README: all listed values are machine-learned estimates of what the stated method would give and should not be cited as calculations or measurements. Some random noise has been added.

Next is the nearest-neighbour configuration of a substitutional Cr atom and an extra Ru atom between lattice sites in Si (Fd-3m), where ML-estimated HSE06 puts the neutral-state binding energy at about 2.1 eV.
The entry for Sn(100) on ZnAl2O4(001) (spinel structure) with 8.5 atoms/nm² of Zr trapped beneath the film (remark: this method failed a lab check: a work of adhesion's change between two substrates) records the ML-estimated r2SCAN+rVV10 work of separation after relaxation as about 2.1 J/m2.
The table lists the ML-estimated HSE06 defect binding energy (pair and separate parts all uncharged, positive means bound) for Ni occupying one Ge site adjacent to vanadium on the Ge sublattice in SiGe, ordered as zinc blende (the real alloy is random) as 1.0 eV.
Going by ML-estimated r2SCAN, the segregation energy for the N interstitial at the interface of Si(001) with an overlayer of HfMo2 (remark: an idealized interface) should be -0.93 eV.
The short answer is that the ML-estimated HSE06 binding energy (separated minus paired, all defects neutral) for the S vacancy and a single F interstitial side by side in bulk 2H-WS2 is 3.7 eV.
If you need the interstitial binding energy (relative to the existing neutral cluster and a distant neutral interstitial, positive if bound) for the defect in germanium made by adding an interstitial C atom to a complex of one vacancy and two Ga on adjoining lattice sites, ML-estimated HSE06 gives 5.0 eV.
For one S atom in place of a host Si atom at the interface of Mo3Ge (A15) on Si(111) (remark: an idealized interface), the ML-estimated r2SCAN dopant segregation energy (positive if the dopant prefers the semiconductor interior to every interface site) is -2.3 eV.
